Ag3CuBr5 (Ibam) by ML-r2SCAN+rVV10 → hole effective mass m_p* 1.6 m_0
Li2BiSbSe2S2 (R-3m) by ML-DFT-r2SCAN → hole effective mass m_p* 0.7 m_0
Tl2CrInFeBr6Cl2 (P21) by ML-r2SCAN+U → hole effective mass m_p* 1.8 m_0
FeTiNbS6 (P42nm) by ML-r2SCAN+U → hole effective mass m_p* 0.8 m_0
KTlAgCl6 (C2) by ML-r2SCAN+rVV10 → hole effective mass m_p* 13 m_0
CaPb4O8 (Cmm2) by ML-r2SCAN+U → hole effective mass m_p* 2.3 m_0
Ba8HgNi7F32 (P1) by ML-r2SCAN+U → hole effective mass m_p* 23 m_0
Cs2TlZn3I11 (P-1) by ML-r2SCAN+rVV10 → hole effective mass m_p* 2.1 m_0
Sn11GeSe24 (P-3m1) by ML-DFT-r2SCAN → hole effective mass m_p* 1.0 m_0
NaYS2 (R-3m) by ML-DFT-r2SCAN → hole effective mass m_p* 1.0 m_0
KTlInGe6SbTe10 (Cm) by ML-r2SCAN+rVV10 → hole effective mass m_p* 0.4 m_0
Sr2OF2 (Ibam) by ML-DFT-r2SCAN → hole effective mass m_p* 4 m_0